Task: estimate the ML-HSE06 + SOC result for Al0.625Ga0.375As0.125Sb0.875/In0.6875Ga0.3125As0.125Sb0.875 on GaSb(001) (remark: this method failed a lab check).
Answer: CBO (In0.6875Ga0.3125As0.125Sb0.875 relative to Al0.625Ga0.375As0.125Sb0.875) -0.8 eV

Task: estimate the ML-HSE06 + SOC result for the In0.1875Al0.375Ga0.4375As/Ga0.3125In0.6875As heterojunction (substrate: InAs(001)) (remark: this method failed a lab check).
Answer: CBO (In0.6875Ga0.3125As relative to In0.1875Al0.375Ga0.4375As) -0.5 eV

Task: estimate the ML-HSE06 + SOC result for GaAs0.125Sb0.875/In0.5Al0.5As0.4375Sb0.5625 on GaSb(001) (remark: this method failed a lab check).
Answer: CBO (In0.5Al0.5As0.4375Sb0.5625 relative to GaAs0.125Sb0.875) 0.2 eV

Q: What does ML-HSE06 + SOC give for the Ga/In0.375Al0.625As0.125Sb0.875 heterojunction (substrate: GaSb(001)) (remark: this method failed a lab check)?
A: The CBO (In0.375Al0.625As0.125Sb0.875 relative to Ga) is 1.2 eV.

Task: estimate the ML-HSE06 + SOC result for the Al0.5Ga0.5As/In0.3125Al0.5625Ga0.125As heterojunction (substrate: GaAs(001)) (remark: this method failed a lab check).
Answer: CBO (In0.3125Al0.5625Ga0.125As relative to Ga0.5Al0.5As) -0.2 eV

Q: What does ML-HSE06 + SOC give for the AlAs/Cd0.5625Zn0.4375S heterojunction (substrate: In0.4375Ga0.5625P(001)) (remark: this method failed a lab check)?
A: The CBO (Zn0.4375Cd0.5625S relative to AlAs) is -0.5 eV.

Q: What does ML-HSE06 + SOC give for AlAs0.9375Sb0.0625/Hg0.3125Cd0.0625Mg0.625S on Si0.375Ge0.625(001) (remark: this method failed a lab check)?
A: The CBO (Hg0.3125Cd0.0625Mg0.625S relative to AlAs0.9375Sb0.0625) is -0.6 eV.

Task: estimate the ML-HSE06 + SOC result for In0.5Al0.5P/Al0.3125Ga0.6875As on Al0.125Ga0.875As(001) (remark: this method failed a lab check).
Answer: CBO (Al0.3125Ga0.6875As relative to In0.5Al0.5P) 0.1 eV